Machine-learning estimates, not calculations

tetragonal NbRu(110) on an orthorhombic YGe(111) substrate by estimated r²SCAN+rVV10 -> separation work 3.07 J m⁻²
orthorhombic SnS(100) on a hexagonal BeO(10-10) substrate by estimated r²SCAN+rVV10 -> separation work 0.47 J m⁻²
cubic Pt(111) on a rhombohedral Fe<sub>2</sub>O<sub>3</sub>(01-12) substrate by estimated r²SCAN+rVV10 (remark: this method failed a lab check: work of separation) -> separation work 1.83 J m⁻²
tetragonal Hf<sub>3</sub>Te<sub>2</sub>(001) on a rhombohedral NaHF<sub>2</sub>(01-12) substrate by estimated r²SCAN+rVV10 (remark: this method failed a lab check: work of separation) -> separation work 0.18 J m⁻²
cubic MgAg(100) on a cubic BN(100) substrate by estimated r²SCAN+rVV10 (remark: this method failed a lab check: work of separation) -> separation work 2.26 J m⁻²
P21/m HfTe3(001) on P-6m2 WC(11-20) by estimated r²SCAN+rVV10 -> separation work 1.33 J m⁻²
trigonal Hf<sub>2</sub>N<sub>2</sub>S(0001) on a cubic Rb<sub>2</sub>Te(111) substrate by estimated r²SCAN+rVV10 -> separation work 0.27 J m⁻²
hexagonal Y<sub>5</sub>Ge<sub>3</sub>(0001) on a cubic Ag(111) substrate by estimated r²SCAN+rVV10 -> separation work 1.8 J m⁻²